Surrogate-model predictions

At the surrogate HSE06 level, the V_Si-Cr_i pair in α-quartz SiO2 (space group P3221) shows a complex binding energy for total charge +1 of 5 eV. According to ML-predicted HSE06, a nearest-neighbor pair of a Na interstitial and Lu replacing a Hf atom in monoclinic HfO2 (space group P21/c) has a charge-neutral pair binding energy of 5.35 eV. At the ML-predicted HSE06 level, the Fe_Al-Fe_Al complex in α-Al2O3 shows a binding energy (positive if they attract) (Fermi level at the valence band's top) of -1.36 eV. According to ML-HSE06, a single K atom replacing Ga next to a single Hf atom replacing Ga in wurtzite GaN (space group P63mc) has a binding energy (positive if they attract) (between neutral defects) of 2.82 eV. At the ML-HSE06 level, Ga on the Si sublattice and one Sc atom in place of a host Ge atom on neighbouring sites in SiGe, ordered as zinc blende (the real alloy is random) shows a binding energy (positive if they attract) (Fermi level at the valence band's top) of 0.14 eV. At the ML-HSE06 level, the S_Ge-Ni_i pair in diamond-cubic Ge (space group Fd-3m) shows a binding energy (positive if they attract) (S_Ge(+1) + Ni_i(0) → S_Ge–Ni_i(+1)) of 0.26 eV. At the ML-predicted HSE06 level, a nearest-neighbor pair of In at a Sc site and Ga substituting for Sc in bixbyite Sc2O3 shows a binding energy (positive if they attract) (Fermi level at the conduction band's bottom) of -0.43 eV. At the estimated HSE06 level, the 1NN complex of a single Mo atom replacing Ga with the Mg-on-Ga substitution in beta-Ga2O3 (space group C2/m) shows a binding energy (positive if they attract) (Mg_Ga(-1) + Mo_Ga(+1) → Mg_Ga–Mo_Ga(0)) of 0.48 eV.